Surrogate-model predictions

When a Co2FeAl (110)/AlAs (110) junction is calculated with ML-r2SCAN+rVV10 (remark: this method failed a lab check: work of separation), the work of separation (WoS) is 2.26 J/m2.